Provenance: each value below was estimated by a machine-learned model emulating the named method, and none was calculated or measured. Some random noise has been added.

The entry for substitutional Bi on the C site next to an extra W atom between lattice sites in SiC (P63mc) records the ML-predicted HSE06 neutral complex binding energy as about 0.54 eV.
If you need the binding energy (energy released when two neutral defects form a neutral pair) for β-Si3N4 with a single P atom replacing N sitting right next to H substituting for N, ML-predicted HSE06 gives 1.0 eV.
The predicted segregation energy (minimum dopant energy over interface sites minus its energy within the semiconductor) for one N atom in place of a host Si atom located at the Si(111)/Bi boundary (remark: an idealized interface), using ML-predicted r2SCAN, is -1.3 eV.
At the ML-predicted r2SCAN level, the work of separation for Ir(111) on OsB2(110) (ruthenium diboride structure) with 6.0 atoms of Mn per square nanometre between them (remark: not checked against measurements) is 3.36 J/m2.
In the ML-predicted HSE06 description of an interstitial H atom next to the Fe interstitial in Si, the pair binding energy (neutral charge states, negative if unbound) is 1.75 eV.
The ML-predicted HSE06 value of the neutral complex binding energy for HfZrO4 (Pc) containing Ta substituting for Hf and interstitial Mn as nearest neighbours is 1.1 eV.
